Estimated by a model fitted to DFT

crystal & theory & remark & result \\
\hline
Hf2Ge(211)/WS2(0001) stack & estimated r2SCAN+rVV10 & this method failed a lab check: work of separation & work of separation (WoS) 0.8 J/m2 \\
Pnma LaGaO3(100) on P21/c LaTaO4(001) & estimated r2SCAN+rVV10 & - & work of separation (WoS) 1.7 J/m2 \\
TiB(210)–Ni(111) interface & estimated r2SCAN+rVV10 & this method has passed no lab check, and failed one on pairs that react & interfacial cleavage energy 4.8 J/m2 \\
YRh2(111)/Mg2Si(110) stack & estimated r2SCAN+rVV10 & this method failed a lab check: work of separation & work of separation (WoS) 2.4 J/m2 \\
ThNi2(10-10)/ScAs(100) stack & estimated r2SCAN+rVV10 & - & work of separation (WoS) 2.7 J/m2 \\
B13C2(0001)/YB6(111) stack & estimated r2SCAN+rVV10 & - & work of separation (WoS) 3.4 J/m2 \\
B-terminated TiB2(0001)–Sr(001) interface & estimated r2SCAN+rVV10 & this method has passed no lab check, and failed one on pairs that react & interfacial cleavage energy 3 J/m2 \\
HfMo2(111)/Pd13Te3(111) stack & estimated r2SCAN+rVV10 & - & work of separation (WoS) 5 J/m2 \\
LaGaO3(100)–Pb(001) interface & estimated r2SCAN+rVV10 & this method failed a lab check: a work of adhesion's change between two substrates & interfacial cleavage energy 0.6 J/m2 \\
LaAlO3(10−14)–CuZn(110) interface & estimated r2SCAN+rVV10 & this method failed a lab check: a work of adhesion's change between two substrates & interfacial cleavage energy 1.1 J/m2 \\
MnPd(001)/tetragonal YSi2(001) stack & estimated r2SCAN+rVV10 & - & work of separation (WoS) 4.2 J/m2 \\
LaSeF(10-10)/Ba2SnO4(001) stack & estimated r2SCAN+rVV10 & - & work of separation (WoS) 0.8 J/m2 \\